Values estimated by a neural network (not simulated directly).

Calculations on LaScO3/K0.5Na0.5Ta0.5Nb0.5O3 on BaSnO3(001) with an ML model of a dielectric-dependent hybrid + spin-orbit coupling (remark: this method failed a lab check) yield a valence band offset (LaScO$_3$ relative to K$_{0.5}$Na$_{0.5}$Ta$_{0.5}$Nb$_{0.5}$O$_3$) of -0.24 eV.

Calculations on ScCaFe$_2$ (space group P4/mmm, #123) with ML-DFT (r2SCAN) yield a heat of formation of 0.21 eV atom⁻¹.

Calculations on monolayer MoS2 on Zr(10-10) with ML-r2SCAN+rVV10 yield an unrelaxed work of separation W$_{sep}$ of 3.11 J/m².

With ML-DFT (r2SCAN), we obtain for FeLaB amorphous alloy (atomic ratio Fe:La:B = 68:17:15) (remark: a learned potential made the glass) a mass density (ρ) of 6.86 g cm⁻³.

Calculations on a dilute Al solute in Bi (space group Cmce) with ML-r2SCAN+rVV10 yield an enthalpy of dissolution of the solute from its elemental form of 0.51 eV.

Calculations on In(SeO$_3$)F (space group P2$_1$/m, #11) with ML-DFT (r2SCAN) yield a bulk elastic modulus of 50.3 GPa.

Calculations on VCoBRh (space group Pmmm, #47) with ML-DFT (r2SCAN) yield a modulus of rigidity (G) of 120 GPa.

Calculations on BiCd4Se2Cl5 (space group P21) with ML-r2SCAN+rVV10 yield a predicted band gap E$_g$ of 1.63 eV.

With ML-r2SCAN with HSE06's shift, we obtain for amorphous Si69B31 oxide (remark: a learned potential made the glass; this method failed a lab check) a predicted Tauc gap energy E$_T$ of 8.22 eV.

Calculations on Pr2TiBeO6 (space group I-42m) with ML-DFT (r2SCAN) yield a hole effective mass m$_h$* of 1.93 m₀.

With ML-r2SCAN+rVV10 with HSE06 band edges, we obtain for the TiN (001)/MgWO$_4$ (010) interface an n-type Schottky barrier height of 0.25 eV.

With ML-HSE06 + spin-orbit coupling, we obtain for the Al$_{0.625}$Ga$_{0.375}$As$_{0.875}$P$_{0.125}$–InAs$_{1-x}$P$_x$ (x = 0.75) heterointerface on a (001) GaAs substrate (remark: this method failed a lab check) a conduction band offset (InAs$_{0.25}$P$_{0.75}$ relative to Al$_{0.625}$Ga$_{0.375}$As$_{0.875}$P$_{0.125}$) of -0.55 eV.

With ML-DFT (r2SCAN), we obtain for Mo$_3$Co/a-HfO$_2$ (remark: a learned potential made the glass) an unrelaxed work of separation of 2.74 J/m².

With ML-RPBE, we obtain for the (010) face of Ru$_2$MnAl (space group Cmcm, #63) a RPBE adsorption energy of N of -0.84 eV.

With ML-DFT (r2SCAN), we obtain for Ba2Pd3AgSb4 (space group P-4m2) a predicted band gap E$_g$ of 0.00 eV.

With ML-r2SCAN+rVV10, we obtain for YBiO3 (space group R3c) (at 300 K) a κ$_L$ (isotopically pure) of 3.5 W/m-K.